Bi1 Cu1 Mo2 O1 Sr1 (P2_1/m), vacancy-mediated Cu self-diffusion, ion charge: 1, path: the easiest by ML-HSE06 on a learned potential's paths => diffusion barrier 0.85 eV
amorphous Ta64Ti24Hf12 oxide by ML-r²SCAN+rVV10 (remark: a learned potential made the glass) => energy of formation ΔE_f -3.16 eV atom⁻¹